Estimated by a model fitted to DFT

formula	functional	remark	ideal work of separation (W_sep) [J/m²]
orthorhombic Co2Si(100) grown on TiSi2(021) [Cmcm]	ML-r2SCAN+rVV10	-	4.9
monoclinic NbSe3(10-1) grown on monoclinic Zn3Mo2O9(001)	ML-r2SCAN+rVV10	this method failed a lab check: work of separation	0.3
hexagonal TaS2(0001) grown on rhombohedral Ni3Se2(01-12)	ML-r2SCAN+rVV10	-	0.3
cubic HoRh(111) grown on cubic K(111)	ML-r2SCAN+rVV10	-	1.1
P63/mmc NiAs(10-11) on Pnma Cr3C2(100)	ML-r2SCAN+rVV10	-	3.4
I4/mmm Gd2BiO2(101) on I4/mcm Hf2Ge(211)	ML-r2SCAN+rVV10	-	2
hexagonal Re(10-10) grown on tetragonal MnPt(001)	ML-r2SCAN+rVV10	-	4.6
P4/mmm CuAu(001) on P6/mmm YGa2(11-20)	ML-r2SCAN+rVV10	-	3